These calculated values have been blurred a little, so none is exact.

Approximate HSE puts the pair binding energy (isolated defects minus complex) for neutral pair from neutral constituents for an oxygen-site vacancy paired with gallium incorporated on the hafnium sublattice in ordered Hf0.5Zr0.5O2 (Pc, compositionally ordered alloy) at 3.56 eV.
The pair binding energy (isolated defects minus complex) for neutral pair from neutral constituents obtained with approximate HSE for a gallium-site vacancy paired with tellurium incorporated on the phosphorus sublattice in GaP (remark: v_Ga can rearrange into a lower defect) is about 2.60 eV.
In approximate HSE, the pair binding energy (isolated defects minus complex) for neutral pair from neutral constituents associated with a sulfur-site vacancy paired with tungsten incorporated on the molybdenum sublattice in 2H-MoS2 is about -0.5 eV.
Note that the approximate HSE pair binding energy (isolated defects minus complex) for neutral pair from neutral constituents for As on Si's site next to vanadium (V, which isn't a vacancy) on Si's site in 4H-SiC (P63mc) is about 1.3 eV.
[approximate HSE] The pair binding energy (isolated defects minus complex) for neutral pair from neutral constituents for a zinc-site vacancy paired with indium incorporated on the zinc sublattice in ZnSe is 2.44 eV.
The approximate HSE functional places the pair binding energy (isolated defects minus complex) for neutral pair from neutral constituents for hydrogen at an interstitial site paired with aluminum incorporated on the zirconium sublattice in m-ZrO2 at about 4.99 eV.
[approximate HSE] The pair binding energy (isolated defects minus complex) for neutral pair from neutral constituents for a silicon-site vacancy paired with sulfur incorporated on the oxygen sublattice in α-quartz SiO2 (P3_221) is about 6.5 eV.
We report the approximate HSE pair binding energy (isolated defects minus complex) for neutral pair from neutral constituents for Ga on Si's site next to P on Si's site in diamond cubic Si (Fd-3m) as about 1.9 eV.
Modelling potassium at an interstitial site paired with zirconium incorporated on the silicon sublattice in alpha-quartz SiO2 with approximate HSE, one finds that the pair binding energy (isolated defects minus complex) for neutral pair from neutral constituents is about 1.40 eV.
The table lists the approximate HSE pair binding energy (isolated defects minus complex) for neutral pair from neutral constituents for Lu on Hf's site next to Sr on Hf's site in monoclinic HfO2 (P21/c) (remark: the host may rearrange around Lu_Hf–Sr_Hf(0); the host may rearrange around Sr_Hf(0)) as about 1.2 eV.
Modelling a substitutional tin atom paired with a substitutional selenium atom in Si with approximate HSE, one finds that the pair binding energy (isolated defects minus complex) for neutral pair from neutral constituents is about 0.1 eV.
In this work, the pair binding energy (isolated defects minus complex) for neutral pair from neutral constituents for B on Si's site next to interstitial Na in alpha-quartz SiO2 (P3221) at the approximate HSE level is 6.7 eV.
